| Crystal | Space group | Theory | Remark | Predicted band gap [eV] |
|---|---|---|---|---|
| Cs₃HF₂ | I4/mmm, No. 139 | ML-HSE06 | - | 4.00 |
| Zn₃₂V₁₅NbO₇₂ | P3, No. 143 | ML-HSE06 | - | 3.93 |
| SrHgO2 | R-3m | ML-GW (G0W0@r²SCAN) | - | 4.67 |
| ordered CsDyMg₀.₅Hg₀.₅Se₃ | P2₁/c, No. 14 | ML-DD-r²SCANH with spin-orbit coupling | 4f levels left out | 2.90 |
| Ni₂VSe₄ | P-42m, No. 111 | ML-HSE06+D3 | - | 0.32 |
| Zn₂Mo₃O₈ | C2/m, No. 12 | ML-GW (G0W0@r²SCAN) | - | 1.69 |
| K₄ThMo₄O₁₆ | I4₁/a, No. 88 | ML-HSE06 | - | 5.45 |
| Ag15Ti2V3S20 | P-42m | ML-HSE06 | - | 1.50 |
| SrMgS₂ | R-3m, No. 166 | ML-HSE06 | - | 3.61 |
| K₂HgSiO₄ | Cmc2₁, No. 36 | ML-HSE06 | - | 3.26 |
| Tb2BiC | P4/nmm | ML-HSE06 | 4f levels left out | 0.00 |
| K₃NaV₄Se₉O₃ | Cmcm, No. 63 | ML-HSE06 | - | 1.15 |
| Fr₇RbY₄Ho₄Te₁₆ | R3, No. 146 | ML-HSE06 | 4f levels left out | 1.95 |
| NaLi2GdBr6 | R3 | ML-HSE06 | - | 5.16 |
| Ti₅CuPd₇Pt₉ | P-3m1, No. 164 | ML-HSE06 | - | 0.00 |
| Be₂₃Si₃P₁₄ | Pm, No. 6 | ML-HSE06 | - | 0.62 |